Co12O20Si (space group I23, No. 197) by ML-r2SCAN+rVV10 → estimated band gap 0.95 eV
Ca6Zr6BW2N17 (space group R-3m) by ML-r2SCAN → hole effective mass 0.84 m0
Ag2SnPO4 (space group C2/c) by ML-r2SCAN+rVV10 → estimated band gap 0.00 eV
InKS5Zn3 (space group P1, No. 1), Va(K) defect, in the growth that favours it most by ML-r2SCAN with HSE06 band edges (remark: further charges may be stable) → formation energy with the Fermi level at midgap 0.39 eV
CuInS5Sb2 (space group Cmc2_1, No. 36) by ML-HSE06 → estimated band gap 1.42 eV
Co2CuGe3 (space group Pmc2_1, No. 26), (010)-oriented surface by ML-r2SCAN → E_surf 1.47 J m-2
Mg(10-10)/1L-MoSSe (Se side down) contact by ML-r2SCAN+rVV10 with HSE06 band edges (remark: this method failed a lab check) → electron barrier height 0.55 eV
Ba2O6ThZr (space group P2_1/c, No. 14) by ML-r2SCAN → static relative permittivity 36.1
FePt(101) with a Zr3AlN(001) overlayer by ML-r2SCAN+rVV10 (remark: this method failed a lab check) → interface separation energy 3.74 J m-2
SrGd2O4(100) with a Pt2Si(112) overlayer by ML-r2SCAN+rVV10 (remark: this method failed a lab check) → interface separation energy 1.07 J m-2
AlLiS4Si (space group P-42c, No. 112), S(Si) defect, in the growth that favours it most by ML-r2SCAN+rVV10 with HSE06 band edges (remark: further charges may be stable) → formation energy with the Fermi level at midgap 2.36 eV
P63/mmc BN(0001) on Fd-3m MgCu2(100), fit 2 by ML-r2SCAN+rVV10 (remark: this method failed a lab check) → interface separation energy 0.46 J m-2
FeNi3(100) contact on MgGeO3(110) by ML-r2SCAN+rVV10 with HSE06 band edges (remark: this method failed a lab check) → electron barrier height 0.62 eV
Bi2O10Se3 (space group C2/c, No. 15), (30-1)-oriented surface by ML-r2SCAN+rVV10 → E_surf 0.44 J m-2
CsK3Mg4Te6 (space group Cmcm, No. 63) by ML-r2SCAN+rVV10 → bulk modulus B 21.3 GPa
amorphous Co–Ti–Fe (67 at.% Co, 21 at.% Ti and 12 at.% Fe) by ML-r2SCAN (remark: a learned potential made the glass; the modulus is about 15% above a fully relaxed glass's) → Young modulus 150 GPa
La0.5Bi0.5Lu0.5Y0.5O3–BaZrO3 heterointerface, (001) orientation, at the in-plane lattice constant of KTaO3 by an ML model of a dielectric-dependent hybrid+SOC (remark: this method failed a lab check) → electron barrier from La0.5Bi0.5Lu0.5Y0.5O3 into BaZrO3 -0.12 eV
BeHg3S4 (space group P4_2/mcm, No. 132), Hg(i) defect by ML-r2SCAN+rVV10 with HSE06 band edges (remark: further charges may be stable) → (0/-1) level relative to the valence band maximum 1.57 eV
F12MnW2 (space group P-1, No. 2), (001)-oriented surface by ML-r2SCAN+U+rVV10 → E_surf 0.22 J m-2
film of Ag(111) on WB(112) by ML-r2SCAN+rVV10 (remark: this method failed a lab check) → work of interfacial separation per unit area 2.37 J m-2
Sc5Ni4As4 (space group I4/m) by ML-r2SCAN → plasma energy ħω_p 2.23 eV
NiGe(001) with a MgTe(10-10) overlayer by ML-r2SCAN+rVV10 (remark: this method failed a lab check) → interface separation energy 0.95 J m-2
wadsleyite-type Co2O4Si by ML-HSE06 → electronic contribution to the dielectric constant 3.75
cubic HfO8W2, C(O) defect, in the growth that favours it most by ML-r2SCAN with HSE06 band edges (remark: further charges may be stable) → formation energy with the Fermi level at midgap 3.92 eV